Estimates for ideal, clean interfaces

Crystal; Theory; Remark; Work of separation [J m⁻²]
Pnma PtSi(100)/F-43m BeS(111)A; ML-r2SCAN+rVV10; this method failed a lab check: work of separation; 1.49
P-3m1 ZrS2(0001)/C2/m AlNbO4(20-1); ML-r2SCAN+rVV10; -; 0.24
I4/mmm Ca4Sb2O(001)/P4/nmm WO3(001); ML-r2SCAN+rVV10; -; 0.62
P4/mmm TiAl(001)/Pnma SrHfO3(101); ML-r2SCAN+rVV10; this method failed a lab check: work of separation; 2.7